# Estimates from a network trained on simulations

- BaSrSiO4(010) slab (space group P21/m): ML-r2SCAN γ_surf 0.62 J/m^2
- K3GaH6 (space group P63/mmc), H vacancy: ML-DD-RSH-CAM (remark: further charges may be stable) trap level E_t − E_v (+1/0) 3.56 eV
- Yb2HoAlSi2Pd3 (space group P213): ML-r2SCAN bulk modulus B 96 GPa
- DyInCl6 (space group C2): ML-r2SCAN+rVV10 electron effective mass 1.27 m₀
- TbHPd2(210) slab (space group Pnma): ML-r2SCAN work function 3.78 eV
- Ge–Si–Te glass (41 at.% Ge, 18 at.% Si and 41 at.% Te): ML-r2SCAN (remark: a learned potential made the glass) static k value 20.7
- Hf3Zr2In2 (space group C2/m): ML-r2SCAN ω_p 2.60 eV
- Co3WN4 (space group P-1): ML-r2SCAN E_form -0.09 eV/atom
- GaSiCN(010) slab (space group Pmm2): ML-r2SCAN VBM depth below vacuum 4.85 eV
- amorphous Sn40Zn30Hf15In15 oxide: ML-r2SCAN+rVV10 (remark: a learned potential made the glass) density 6.93 g/cm³
- interface between PtSr and HfO2, with 7 O/nm² at the interface: ML-r2SCAN (remark: a learned potential made the glass; this method failed a lab check) eWF 4.03 eV
- NbPdS2 (space group P63/mmc): ML-r2SCAN predicted bandgap energy 0.00 eV
- Ag2SiSe3 (space group P21/c), substitutional N on the Se site, in the growth environment that most promotes this defect: ML-r2SCAN with HSE06 band edges (remark: further charges may be stable) defect formation energy E^f for a mid-gap Fermi level 2.02 eV
- Sr4RuO6 (space group R-3c), Ru vacancy, in the growth environment that most promotes this defect: ML-r2SCAN with HSE06 band edges (remark: further charges may be stable) defect formation energy E^f for a mid-gap Fermi level 1.28 eV
- NiCu2Sn4 (space group C2/m): ML-r2SCAN E_form -0.01 eV/atom
- Cu3Te2 (space group P21/m): ML-r2SCAN modulus of rigidity 17.3 GPa
- Fe3O4 (space group Pbcm): ML-HSE06 ε_∞ 6.86
- interface between crystalline Hf3Ti and HfSiO4: ML-r2SCAN (remark: a learned potential made the glass; this method failed a lab check) eWF 3.89 eV
- POCl3 (space group Pnma): ML-r2SCAN+rVV10 electron effective mass 1.53 m₀
- BaIr2Sb2 (space group C2/c): ML-r2SCAN modulus of rigidity 33.4 GPa
- Cs2Mg(SO4)2·6H2O (space group P21/c): ML-r2SCAN electron effective mass 0.50 m₀
- Si-Al-Zr-Hf-O-N glass (cation ratio Si:Al:Zr:Hf = 47:30:13:10, N/(N+O) = 0.35): ML-r2SCAN+rVV10 (remark: a learned potential made the glass) density 4.03 g/cm³
- Be2TeSe (space group P3m1), substitutional Gd on the Be site, in the growth environment that most promotes this defect: ML-r2SCAN+rVV10 with HSE06 band edges (remark: further charges may be stable) defect formation energy E^f for a mid-gap Fermi level 1.98 eV
- MnAu4Zn (space group Cmmm): ML-r2SCAN ω_p 6.47 eV